Q: What does ML-r²SCAN give for Ba7Al14SiO30 in Pnma, No. 62?
A: The shear modulus is 47 GPa.

Task: estimate the ML-r²SCAN result for Zr2Dy2O7 in Fd-3m.
Answer: shear modulus 101 GPa